Estimated by a model fitted to DFT

* zircon GdVO4(100)/cubic SnF3(111) interface: ML-predicted r2SCAN+rVV10 work of separation per unit area 0.5 J m⁻²
* orthorhombic SrSn(001)/orthorhombic KO(111) interface: ML-predicted r2SCAN+rVV10 (remark: this method failed a lab check: work of separation) work of separation per unit area 0.3 J m⁻²
* trigonal SiTe2(0001)/trigonal CaMg2As2(0001) interface: ML-predicted r2SCAN+rVV10 (remark: this method failed a lab check: work of separation) work of separation per unit area 0.5 J m⁻²
* P63/mcm Ti5Si3(0001) on Pm-3m Ba3SnO(111): ML-predicted r2SCAN+rVV10 work of separation per unit area 2.1 J m⁻²
* cubic Li2Se(110)/rhombohedral RbTbSe2(10-14) interface: ML-predicted r2SCAN+rVV10 work of separation per unit area 0.5 J m⁻²
* P63/mmc Er(0001) on Fm-3m Rb2S(111): ML-predicted r2SCAN+rVV10 (remark: this method failed a lab check: work of separation) work of separation per unit area 0.4 J m⁻²
* cubic Pd3Sn(100)/MgAgAs-type HoAuSn(110) interface: ML-predicted r2SCAN+rVV10 (remark: this method failed a lab check: work of separation) work of separation per unit area 3.2 J m⁻²
* rhombohedral La4Ti3O12(0001)/rhombohedral ZnPdF6(01-12) interface: ML-predicted r2SCAN+rVV10 work of separation per unit area 0.9 J m⁻²
* monoclinic BaBiO3(10-1)/orthorhombic CaCl2(010) interface: ML-predicted r2SCAN+rVV10 work of separation per unit area 0.8 J m⁻²
* orthorhombic YGe(001)/tetragonal TaRu(110) interface: ML-predicted r2SCAN+rVV10 work of separation per unit area 2.9 J m⁻²
* La(111) on Ti-ended Ti3SiC2(0001) (312 MAX structure): ML-predicted r2SCAN+rVV10 (remark: this method has passed no lab check, and failed one on pairs that react) interface separation energy 2.6 J m⁻²
* Pd(001) coating on ScB2(10−11) (aluminium diboride structure): ML-predicted r2SCAN+rVV10 (remark: this method has passed no lab check, and failed one on pairs that react) interface separation energy 3.9 J m⁻²